Read every value below as a machine-learned estimate of what the stated method would give, not as a calculation or measurement. Some random noise has been added.

For reference, the ML-HSE06 neutral-pair binding energy (positive when the pair is more stable than its separate neutral parts) for the nearest-neighbour configuration of the W_Si substitutional defect and Mn substituting for Si in Si is 1.7 eV.
The ML-HSE06 functional places the binding energy (neutral pair relative to its separate neutral parts, positive if bound) for Cu at a site normally held by Si and the Si monovacancy in adjacent positions in the SiGe (F-43m) lattice at 1.4 eV.
If ML-HSE06 is used for the C_O substitutional defect and Se substituting for O on neighbouring sites in GeO2 (P3121), the resulting neutral complex binding energy is about 1.83 eV.
Property: segregation energy (negative when the best interface site is more stable than a site inside the semiconductor); system: an extra Al atom between lattice sites at the buried interface of MoIr3-covered SiGe(001) (remark: an idealized interface); ML-r2SCAN value: -4.3 eV.
Within the ML-HSE06 approximation, the complex binding energy (sum of the two neutral formation energies minus that of the neutral pair) for the nearest-neighbour pair of a single S atom replacing O and Br on the O sublattice in wurtzite ZnO takes the value about -0.31 eV.
For O at an interstitial site in the first coordination shell of Sb occupying one Ge site in quartz-type GeO2, the ML-HSE06 neutral complex binding energy is about 2.7 eV.
For the pair stabilization energy (energy saved by combining two neutral defects into a neutral complex) of the S-on-Se substitution next to one Sb atom in place of a host Se atom in monolayer WSe2, ML-HSE06 yields 0.4 eV.
For the Mn interstitial at the boundary between Si(111) and a film of ScPt3 (remark: an idealized interface), ML-r2SCAN gives the interface segregation energy as about -1.5 eV.
In the ML-HSE06 description of the Ru interstitial added to a vacancy decorated with two Ga on adjacent substitutional sites in germanium, the incremental binding energy (separate cluster and interstitial minus the combined complex, all neutral) is about 3.8 eV.
ML-r2SCAN impurity-modified work of separation for Li(110) in contact with rock salt-type ZrN(001) across an interface containing 8.6 atoms of Cl per square nanometre (remark: not checked against measurements): 0.7 J/m2.
The short answer is that the ML-HSE06 complex binding energy (sum of the two neutral formation energies minus that of the neutral pair) for an added Ag atom on top of the layer as a nearest neighbour of an empty S lattice site in monolayer MoS2 is 2.75 eV.
